orthorhombic Ca1 Se3 Sr2 [Immm, orthorhombic]; ML-r2SCAN+rVV10; predicted band-gap energy: 2.6 eV